Compound  Space group  Functional  Surface energy [J/m2]
In12Ga4Ir2O15(100) surface  Pnn2  ML-r²SCAN  0.91